germanium carbide [C2/c], evaluated at temperature T = 300 K by ML-r²SCAN => lattice thermal diffusivity 43 mm²/s
RhSeO4 [Cmcm], evaluated at temperature T = 300 K by ML-r2SCAN+U => lattice thermal diffusivity 5.4 mm²/s
cadmium selenate [P21/c], evaluated at temperature T = 300 K by ML-r²SCAN => lattice thermal diffusivity 0.66 mm²/s
KScAl2O5 [P-1], evaluated at temperature T = 300 K by ML-r²SCAN => lattice thermal diffusivity 1.82 mm²/s
Ba2CaMg3F12 [P21], evaluated at temperature T = 300 K by ML-r²SCAN => lattice thermal diffusivity 0.47 mm²/s
Mg3Ga2Se6 [R3], at 300 K by ML-r²SCAN => lattice thermal diffusivity 2.93 mm²/s
BaZnCd2SiSeS5 [Ama2], at 300 K by ML-r2SCAN+rVV10 => lattice thermal diffusivity 0.72 mm²/s
PdAl31O48 [P-1], at 300 K by ML-r²SCAN => lattice thermal diffusivity 4.9 mm²/s
BEuO4 [P21/c], evaluated at temperature T = 300 K by ML-r2SCAN+U => lattice thermal diffusivity 1.31 mm²/s
copper niobate [I-42m], evaluated at temperature T = 300 K by ML-r²SCAN => lattice thermal diffusivity 1.79 mm²/s
calcium phosphide [P42/nmc], evaluated at temperature T = 300 K by ML-r²SCAN => lattice thermal diffusivity 2.74 mm²/s
RaYCuB2S5 [P1], evaluated at temperature T = 300 K by ML-r²SCAN => lattice thermal diffusivity 0.52 mm²/s
ZnMnSnO4 [P-1], evaluated at temperature T = 300 K by ML-r2SCAN+U => lattice thermal diffusivity 3.09 mm²/s
SrB2Te2Se2 [Cccm], evaluated at temperature T = 300 K by ML-r2SCAN+rVV10 => lattice thermal diffusivity 1.33 mm²/s
Cd2BeO3 [Pca21], evaluated at temperature T = 300 K by ML-r²SCAN => lattice thermal diffusivity 1.79 mm²/s
LiRhO2 [Pna21], evaluated at temperature T = 300 K by ML-r2SCAN+U => lattice thermal diffusivity 7.6 mm²/s
SrICl [P4/nmm], evaluated at temperature T = 300 K by ML-r2SCAN+rVV10 => lattice thermal diffusivity 1.25 mm²/s
ZrVPb2O7 [P312], evaluated at temperature T = 300 K by ML-r2SCAN+U => lattice thermal diffusivity 0.56 mm²/s
niobium oxytrifluoride [Cmcm], evaluated at temperature T = 300 K by ML-r2SCAN+rVV10 => lattice thermal diffusivity 1.86 mm²/s
Mg2ZnN2 [P3m1], at 300 K by ML-r²SCAN => lattice thermal diffusivity 2.33 mm²/s
ScGaO3 [C2/c], evaluated at temperature T = 300 K by ML-r²SCAN => lattice thermal diffusivity 5.6 mm²/s
ordered MnSn0.5Ge0.5O3 [Cm], evaluated at temperature T = 300 K by ML-r2SCAN+U => lattice thermal diffusivity 2.06 mm²/s
KAg3S2 [P-3m1], evaluated at temperature T = 300 K by ML-r2SCAN+rVV10 => lattice thermal diffusivity 0.49 mm²/s
Ca2Ga2Se3S2 [P-3m1], at 300 K by ML-r2SCAN+rVV10 => lattice thermal diffusivity 5.6 mm²/s